At the ML-r2SCAN level, a Mo3La gate on ZrO2 (remark: a learned potential made the glass) shows a unrelaxed work of separation of 3.01 J/m². At the ML-r2SCAN level, sodium thallium magnesium chloride (Na3Tl3MgCl8) (space group P-1) shows a bulk modulus of 20.8 GPa. At the ML-DD-RSH-CAM level, interstitial N in Ca2VN3 (space group Cmce) (remark: further charges may be stable) shows a transition level above valence band (+1/0) of 1.07 eV. At the ML-PBEsol level, the (211) surface of HfIr2 (space group I4/mmm) shows a work function of 4.45 eV.